Approximate values: calculated results with some random noise added.

Note that the approximate DFT-HSE06 segregation energy from bulk GaAs for F (interstitial) at the boundary between the GaAs layer and the underlying Ge(110) (areal density 1.46 × 10¹⁴ cm⁻²) is -0.16 eV.
The predicted electron barrier height shift for As for Si in the film (site 23, with 7 Ti and 2 Si as neighbours) at a contact of amorphous Ti0.50Si0.50 on Si, wide sample 7, using approximate r2SCAN (VASP, relaxed, k points: 3), is about 0.09 eV.
Checked the approximate DFT-HSE06 E(+1/0) - E_VBM for an O vacancy adjacent to a Hf vacancy in o-HfO2 (Pca2_1) (remark: the host may rearrange around v_Hf–v_O(+1); the host may rearrange around v_Hf–v_O(0)) and got about 1.07 eV.
For reference, the approximate DFT-r2SCAN E_mig for 3D diffusion for interstitial F diffusion in rhombohedral LiTaO3 (R3c, 1- charge state) is 0.64 eV.
The approximate DFT-r2SCAN change in ΔEv and ΔEc (Si0.5Ge0.5 − Ge) for the Si0.5Ge0.5/Ge(001) heterojunction with an interfacial Ge or Si atom replaced by Sn (areal density 1.55 × 10¹⁴ cm⁻²) (remark: the alloy is an ordered stand-in) is 0.0 eV.
Approximate DFT-HSE06 predicts the E(−1/−3) - E_VBM for Al on Ti's site next to Mg on Ti's site in tetragonal SrTiO3 (I4/mcm) (remark: sensitive to the host's soft mode; the perfect host can distort, which the reference lacks) to be about 0.2 eV.
We report the approximate DFT-HSE06 E(+3/+1) - E_VBM for the H interstitial adjacent to an O vacancy in InGaZnO4 (P2/m, ordered arrangement of the alloy atoms) (remark: v_O–H_i(+3) may not be converged) as 2.04 eV.
In the approximate DFT-HSE06 description of Si replacing B adjacent to Si replacing B in cubic BN, the pair binding energy for neutral pair from neutral constituents (energy cost of separating the pair) is 1.7 eV.
For the H interstitial adjacent to Si replacing Hf in polar orthorhombic HfO2 (Pca2_1), approximate DFT-r2SCAN gives the pair binding energy for (Si_Hf-H_i)⁻¹ from Si_Hf⁰ + H_i⁻¹ (energy cost of separating the pair) as 1.4 eV.
For reference, the approximate r2SCAN with HSE06 band edges Schottky barrier to the valence band for YZn12 on α-Ga2O3(0001) (remark: this method failed its lab check) is about 4.0 eV.
Checked the approximate r2SCAN (VASP, relaxed, k points: 4, spin orbit: False) segregation energy E_seg from the bulk for Sb in a void of the film (site 1, with 4 Ti and 5 Si as neighbours) at a contact of amorphous Ti0.50Si0.50 on Si, sample 23 and got about -0.96 eV.
For the Cl interstitial adjacent to a substitutional Te impurity in Si (remark: Te_Si–Cl_i(+3) is lower with its parts further apart; at or just beyond a band edge in HSE06), approximate DFT-r2SCAN gives the E(+3/+1) - E_VBM as about 0.24 eV.
With exchange and correlation described by approximate r2SCAN+rVV10 with HSE06 band edges, the ΔEc (Bi2GeTe4 relative to Bi2O2Se) for Bi2O2Se(103) (I4/mmm) with a Bi2GeTe4(0001) (R-3m) overlayer is 0.00 eV.
Turning to the InAlN (12.5% In)/InGaN (12.5% In) heterojunction, (0001) orientation, at the in-plane lattice constant of GaN, the approximate HSE06 with spin–orbit coupling ΔEc (In0.125Ga0.875N relative to In0.125Al0.875N) amounts to -0.97 eV.
Method: approximate r2SCAN+rVV10 with HSE06 band edges; property: ΔEc (GaS relative to ZrSSe); structure: a bilayer with GaS on top of ZrSSe; value: about 1.03 eV.
Property: pair binding energy for neutral pair from neutral constituents (energy cost of separating the pair); system: In on Si's site next to interstitial F in diamond cubic Si (Fd-3m); approximate DFT-HSE06 value: 2.08 eV.
For the In0.1875Al0.3125Ga0.5Sb/In0.9375Al0.0625P0.6875Sb0.3125 heterojunction, (001) orientation, at the in-plane lattice constant of GaSb, we find the approximate HSE06 with spin–orbit coupling ΔEc (In0.9375Al0.0625P0.6875Sb0.3125 relative to In0.1875Al0.3125Ga0.5Sb) to be -0.7 eV.
Here the ΔEv (TbN relative to La2SiO5) for Fm-3m TbN(100) on P21/c La2SiO5(100) (remark: 4f levels left out) is given by approximate r2SCAN+rVV10 with HSE06 band edges as about 3.80 eV.
